Learned estimates of DFT results for materials that may not exist (not first-principles results).

Calculations on GaAs/Al0.0625Ga0.9375As0.875Sb0.125 on AlAs(001) with ML-HSE06 + SOC (remark: this method failed a lab check) yield an E_c(second layer) - E_c(first layer) of 0.02 eV. Calculations on In0.625Ga0.375As/Zn0.1875Cd0.8125Se on Zn0.375Cd0.625Se(001) with ML-HSE06 + SOC (remark: this method failed a lab check) yield an E_c(second layer) - E_c(first layer) of 0.17 eV. Calculations on In0.9375Ga0.0625As/In0.125Al0.375Ga0.5Sb on InP(001) with ML-HSE06 + SOC (remark: this method failed a lab check) yield an E_c(second layer) - E_c(first layer) of 1.06 eV. With ML-HSE06 + SOC, we obtain for gallium phosphide/Ge0.71875Si0.28125, pseudomorphic on GaP(001) (remark: this method failed a lab check) an E_c(second layer) - E_c(first layer) of -0.32 eV.